Estimates for ideal, clean interfaces

We ran estimated r2SCAN+rVV10 on cubic NiSi2(110) on a cubic DyH2(110) substrate and found that its work of separation is 2 J/m². We ran estimated r2SCAN+rVV10 on a Ca(111)/Ta-terminated TaN(10−12) (tungsten carbide type) stack (remark: this method has passed no lab check, and failed one on pairs that react) and found that its work of separation is 2.1 J/m².